ML estimates for known or invented materials

According to ML-HSE06, a H interstitial (H_{i}) in monoclinic HfPN3 (C2/c) (remark: further charges may be stable) has an E(0/−) - E_VBM of 3.01 eV.
According to ML-r2SCAN with HSE06 band edges, Cu replacing Mg (CuMg) in hexagonal magnesium cyanamide (MgCN2) (P6_3/mmc) (remark: further charges may be stable) has an E(0/−) - E_VBM of 2.39 eV.
According to ML-DD-RSH-CAM, a Se antisite on the Be site (SeBe) in orthorhombic Cd2BeSe3 (Imm2) (remark: further charges may be stable) has an E(0/−) - E_VBM of 1.91 eV.
According to ML-HSE06, Se replacing Br (SeBr) in orthorhombic Cu3P4S3Br3 (Pnma) (remark: further charges may be stable) has an E(0/−) - E_VBM of 1.24 eV.
According to ML-DD-RSH-CAM, S on K's site in KCu2PS4 (Pmn21) (remark: further charges may be stable) has an E(0/−) - E_VBM of 1.30 eV.
At the ML-DD-RSH-CAM level, W replacing Ca (W_{Ca}) in monoclinic calcium pyrovanadate (Ca2V2O7) (C2/m) (remark: further charges may be stable) shows an E(0/−) - E_VBM of 5.59 eV.
At the ML-HSE06 level, Si replacing Sb (SiSb) in orthorhombic Mg2InSbN4 (Pmn2_1) (remark: further charges may be stable) shows an E(0/−) - E_VBM of 0.88 eV.
According to ML-HSE06, the Zr self-interstitial (Zr_{i}) in trigonal AcZrNbO6 (P-31c) (remark: further charges may be stable) has an E(0/−) - E_VBM of 4.53 eV.
At the ML-HSE06 level, Al replacing O (AlO) in monoclinic K6Si2O7 (P2_1/c) (remark: further charges may be stable) shows an E(0/−) - E_VBM of 3.95 eV.
At the ML-r2SCAN+rVV10 with HSE06 band edges level, Hf vacancy in KFeHfS3 (P21/m) (remark: further charges may be stable) shows an E(0/−) - E_VBM of 0.31 eV.
At the ML-HSE06 level, Ru replacing As (RuAs) in tetragonal CuAl3As2Se2 (P-4m2) (remark: further charges may be stable) shows an E(0/−) - E_VBM of 0.82 eV.
According to ML-r2SCAN+rVV10 with HSE06 band edges, As on Se's site in GaSe (R3m) (remark: further charges may be stable) has an E(0/−) - E_VBM of 0.06 eV.
According to ML-HSE06, O vacancy in Ag2GaAlO4 (Cmcm) (remark: further charges may be stable) has an E(0/−) - E_VBM of 2.36 eV.
According to ML-DD-RSH-CAM, B replacing In (BIn) in cubic indium germanate (In2Ge2O7) (Fd-3m) (remark: further charges may be stable) has an E(0/−) - E_VBM of 4.51 eV.
According to ML-r2SCAN+rVV10 with HSE06 band edges, a Ti monovacancy (VTi) in monoclinic TiSeO3 (C2/m) (remark: further charges may be stable) has an E(0/−) - E_VBM of 0.75 eV.
At the ML-r2SCAN with HSE06 band edges level, N substituting for Dy in dysprosium zinc sulfide Dy₂ZnS₄ (#62) (remark: further charges may be stable; 4f levels left out) shows an E(0/−) - E_VBM of 1.68 eV.